Estimated by a model fitted to DFT

When a film of CoAl(110) on CrB(010) is calculated with ML-estimated r2SCAN+rVV10, the work of separation is 4.74 J/m².